ML estimates for real and hypothetical materials.

ML-r2SCAN predicts that rhombohedral PbZrB2O6 in R-3c, no. 167 has an optical permittivity ε_opt of 3.95. ML-GW (G0W0@r²SCAN) predicts that rhombohedral CaZnTe2 in R3m, no. 160 has an estimated energy gap of 2.49 eV. ML-r2SCAN gives triclinic Ti3MgEu4O12 in P-1, no. 2 an estimated energy gap of 0.00 eV. ML-r²SCAN+rVV10 predicts that tetragonal RhLaSb in I4/mmm, no. 139 has a shear elastic modulus of 34.0 GPa. ML-r2SCAN gives the Mg_Dy–Dy_Mg double antisite in orthorhombic Dy2MgS4 in Pnma, no. 62 (charge: 0) a formation energy of a pair of neighbouring anti-site defects of 0.91 eV. ML-r2SCAN gives Ca5Ge3 on CdSe(10-10) an interface energy per unit area of -1.65 J m-2. ML-r²SCAN+rVV10 predicts that the (11-1) surface plane of monoclinic Sn3SSe2 in P21/c, no. 14 has an IP of 4.72 eV. ML-r²SCAN with HSE06 band edges gives RhSn on GaN(000-1) (remark: this method failed a lab check) an n-SBH of 1.66 eV. ML-r2SCAN gives tetragonal Bi3Rb4O10 in I4/mmm, no. 139 a formation energy per atom of -1.22 eV/atom. ML-r²SCAN+U predicts that rhombohedral MnCa3C2O9 in R-3m, no. 166 has an average linear thermal expansion coefficient at room temperature of 13.0 10⁻⁶/K. ML-r²SCAN+rVV10, from the Fermi surface predicts that Ba4Bi2Ir2O10(O2) in Amm2 has a directionally averaged Drude plasma energy of 1.16 eV. ML-r²SCAN with HSE06 band edges predicts that I substituting for Se in tetragonal PdSe (palladium(II) selenide) in P42/m, no. 84 (at the chemical potential limit most favorable to the defect) (remark: further charges may be stable) has a formation energy (EF = Eg/2) of 0.82 eV. ML-r²SCAN with HSE06 band edges gives Ni2In3 on 3C-SiC(001) (remark: this method failed a lab check) an n-SBH of 0.68 eV. ML-r²SCAN+rVV10 with HSE06 band edges gives SrSiO3(10-1) covered by tetragonal YSi2(001) (remark: this method failed a lab check) an n-SBH of 1.81 eV. ML-r²SCAN+rVV10 predicts that orthorhombic LuGdRbCsO4 in Pmma, no. 51 has an estimated energy gap of 3.16 eV. ML-r²SCAN+U+rVV10 gives triclinic C12H22Cl2TiN2O12 in P-1, no. 2 a hole effective mass of 10.6 m_e. ML-r2SCAN gives Lu3Zr on amorphous Al2O3 (remark: a learned potential made the glass) an unrelaxed work of separation of 4.23 J m-2. ML-r²SCAN+rVV10 predicts that the ZrSiSe/PdS2 monolayer junction has an unrelaxed work of separation W_sep of 0.28 J m-2. ML-r2SCAN gives orthorhombic AuSnIn2Mg4Ba4 in Cmme, no. 67 an estimated energy gap of 0.00 eV. ML-r²SCAN with HSE06 band edges predicts that a vacant Cu site in monoclinic MgCu2GeSeS3 in Cm, no. 8 (at the chemical potential limit most favorable to the defect) (remark: further charges may be stable) has a formation energy (EF = Eg/2) of 0.22 eV. an ML model of a dielectric-dependent hybrid with spin–orbit coupling predicts that the LaInO3/SrHfO3 heterojunction, strained to Ba0.5Pb0.5HfO3 (001) (remark: this method failed a lab check) has a band offset VBM(first layer) − VBM(second layer) of 0.62 eV. ML-HSE06 with spin–orbit coupling predicts that the CdMgS (12.5% Cd)/InP heterojunction, strained to GaSb (110) (remark: this method failed a lab check) has a band offset CBM(second layer) − CBM(first layer) of -0.70 eV. ML-r²SCAN with HSE06 band edges gives TaCr2 on β-Ga2O3(100) (remark: this method failed a lab check) an n-SBH of 0.30 eV. ML-r²SCAN+rVV10 gives a film of CuAlS2(110) on TiSe(10-10) (remark: this method failed a lab check) a work of interfacial separation of 0.85 J m-2. ML-HSE06 gives the (10-14) surface of KLaS2 in R-3m (from the bulk band edges) an IP of 5.48 eV. an ML model of a dielectric-dependent hybrid with spin–orbit coupling gives the La0.5Y0.5ScO3/Na0.5Ag0.5SbO3 heterojunction, strained to BaSn0.5Ti0.5O3 (001) (remark: this method failed a lab check) a band offset CBM(second layer) − CBM(first layer) of -4.04 eV. ML-r²SCAN+rVV10 with HSE06 band edges predicts that the TaS2/SnO monolayer junction (remark: this method failed a lab check) has an n-SBH of 3.28 eV. ML-r²SCAN+U predicts that monoclinic Rb2Mn(SeS4)2·6H2O in P21/c, no. 14 has an electron effective mass of 3.3 m_e. ML-PBEsol with spin–orbit coupling predicts that cubic AuWPt6Fe6Al in Pm-3m, no. 221 has a ρ(300 K) of 27.5 μΩ-cm. ML-r²SCAN+rVV10 gives amorphous silicon zinc boron calcium oxynitride (Si0.4Zn0.3B0.17Ca0.13O0.921N0.376) (remark: a learned potential made the glass) a Young's modulus of elasticity of 90 GPa. ML-r2SCAN gives the (101) surface plane of monoclinic Ga3H3SeS2O15 in C2/c, no. 15 an IP of 7.92 eV. ML-r2SCAN gives a-Si0.67W0.17Zr0.16O2.17 (remark: a learned potential made the glass) a dielectric constant κ (static) of 5.96.